According to ML-HSEsol, Rb2Te5 (space group No. 63) has a magnetic moment of 0.000 μB per atom.